Estimates for ideal, clean interfaces

Task: estimate the ML-estimated r2SCAN+rVV10 result for the orthorhombic InGaN2(010) [wurtzite (10-10)]/orthorhombic AlInN2(110) [wurtzite (10-10)] interface.
Answer: work of separation (WoS) 3.9 J/m^2

Q: What does ML-estimated r2SCAN+rVV10 give for the trigonal IrGe4(0001)/tetragonal WSi2(110) interface?
A: The work of separation (WoS) is 2.9 J/m^2.